Formula & Space group & System & Functional & Remark & Result \\
\hline
Sr$_{3}$YCr$_{2}$O$_{8}$ & P1 & - & ML-r2SCAN+U & - & largest magnetic moment from the spin density integrated over an atomic sphere 2.25 Bohr magnetons \\
Cs2LaGdSe4O16 & C2/c & - & ML-HSE06 hybrid DFT & - & double refraction 0.031 \\
Bi2MgS4 & R-3m & - & ML-r2SCAN shifted to the HSE06 gap + SOC & - & predicted excess of the optical onset over the energy gap 0.208 eV \\
BaAl$_{2}$Fe$_{4}$CuTe & P$\bar{4}$m2 & - & ML-r2SCAN meta-GGA & - & root-mean-square Fermi velocity 2.92 ×10⁵ m/s \\
CdZnS2 & P-4m2 & - & ML-r2SCAN meta-GGA & - & intensity of the strongest IR band 582 km/mol \\
RbLiSnSe2 & #12 & - & ML-HSE06 hybrid DFT & - & refr. index 2.30 \\
Ag2CaGeO4 & I-4 & - & ML-r2SCAN meta-GGA & - & specific isochoric heat capacity c$_{v}$ at T = 298 K 0.415 J/(g K) \\
Mg$_{2}$SrO$_{3}$ & Fdd2 & - & ML-r2SCAN meta-GGA & - & electron polaron coupling constant α 2.27 \\
La3GaOSe5 & Pnma & (101) surface, from the bulk band edges & ML-r2SCAN meta-GGA & - & electron affinity χ 4.35 eV \\
InFeGa2 & Fm-3m & - & ML-r2SCAN meta-GGA & - & Young's modulus (Y) 91 GPa \\
LiAuGa2S4 & I-4 & - & ML-r2SCAN meta-GGA & - & density-of-states mass m$_{d}$* for holes 2.44 m0 \\
In$_{2}$Pd & P4/nmm & - & ML-r2SCAN meta-GGA & - & ε″ (interband, 2 eV) 16.6 \\
Rb$_{2}$Mg$_{2}$SbAs & P4mm & - & ML-r2SCAN+rVV10 & - & effective mass of holes in the c direction 13.8 m0 \\
KRb2Te2C & #176 & - & ML-r2SCAN+rVV10 shifted to the HSE06 gap & - & optical absorption edge at 10 μm⁻¹ (direct transitions only) 2.44 eV \\
Ti$_{0.37}$La$_{0.36}$Zr$_{0.27}$O$_{1.82}$ glass & - & - & ML-r2SCAN+rVV10 & a learned potential made the glass & average cation coordination number 6.47 \\
Ru$_{6}$FeAg$_{2}$ & P$\bar{6}$2m & - & ML-r2SCAN meta-GGA & - & vibrational Helmholtz free energy at 100 K 27.4 meV atom⁻¹ \\